At the ML-r²SCAN+rVV10 level, Rb2Mg3Se4 (R-3) shows an electron effective mass of 0.254 mₑ.
According to ML-r²SCAN, a (130)-oriented surface of Nb2BeS4 (Pnnm) has a γ_surf of 1.16 J/m².
At the ML-r²SCAN level, Na3NpCl8 (I4/mmm) shows a mh* of 6.1 mₑ.
According to ML-r²SCAN+rVV10, ZrTh2Sr3P6 (C2/m) has a mh* of 0.50 mₑ.